Properties predicted by machine learning for materials that may not exist (not first-principles results)

Formula, Space group, Case, Theory, Remark, Valence band maximum below the vacuum level [eV]
CsGdZnTe3(010), Cmcm, -, ML-r2SCAN+rVV10, -, 2.96
SiHSe2(100), Pna2_1, -, ML-DFT (r2SCAN), -, 5.92
BeCdGa4Se8(001), C2, -, ML-r2SCAN+rVV10, -, 5.90
SrH(OH), P2_1/m, (001) face, ML-DFT (r2SCAN), -, 4.87
SrLaMnAlO6, P63/mmc, (10-12) surface, ML-r2SCAN+rVV10, -, 5.86
Ba2ZnAs2(211), Ibam, -, ML-DFT (r2SCAN), -, 2.84
GeAs2Se5(001), P2, -, ML-DFT (r2SCAN), -, 5.66
Ba10As2S7(010), Pnnm, -, ML-DFT (r2SCAN), -, 2.73
Mg2Ge3Te8(100), P2_13, -, ML-DFT (r2SCAN), -, 5.31
NaLuF4(0001), P-3, -, ML-DFT (r2SCAN), -, 8.23
K6PbMgY4S12(121), P2/m, -, ML-DFT (r2SCAN), -, 4.87
As5CdS6(010), Cm, -, ML-DFT (r2SCAN), -, 5.59
CuGa15As15At(001), Cm, -, ML-DFT (r2SCAN), -, 4.91
CuUF6(100), P-1, -, ML-r2SCAN+U, -, 6.95
PbZrSe3(001), Pnma, -, ML-DFT (r2SCAN), -, 5.48
HAlO2, Pna21, (010) surface, ML-DFT (r2SCAN), -, 7.41
Sr3Sn2O7, Cmcm, (011) surface, ML-r2SCAN+rVV10, -, 4.95
LiGaSe2(103), P-4m2, -, ML-r2SCAN+rVV10, -, 5.97
Ca2MnZr3O9, P1, (001) surface, ML-r2SCAN+U, -, 4.89
Be2Si5O12(100), P2_12_12_1, -, ML-DFT (r2SCAN), -, 7.23
Ca2SeCl2(0001), P-3m1, -, ML-DFT (r2SCAN), -, 6.76
HfNbO3N, P21, (11-1) surface, ML-DFT (r2SCAN), -, 6.57
SrCaMnS3(131), Cmcm, -, ML-DFT (r2SCAN), -, 4.41
Ho2S3(100), Pnma, -, ML-DFT (r2SCAN), 4f levels left out, 6.39
InP(10-10), P6_3mc, -, ML-r2SCAN+rVV10, -, 5.38
In2Al3As3S3(010), Pmm2, -, ML-DFT (r2SCAN), -, 6.07
Ba4SiO6(11-20), R-3c, -, ML-DFT (r2SCAN), -, 2.99
Be2SiS4, P21, (10-2) surface, ML-DFT (r2SCAN), -, 6.61
SnTe, P-6, (11-20) surface, ML-r2SCAN+rVV10, -, 4.58
Ca2ScSbN4, P4122, (001) surface, ML-r2SCAN+rVV10, -, 3.58
Ca2FeO2(O2), P-1, (101) surface, ML-r2SCAN+U+rVV10, -, 4.82
CuTcO4Br, P-1, (11-2) surface, ML-DFT (r2SCAN), -, 7.22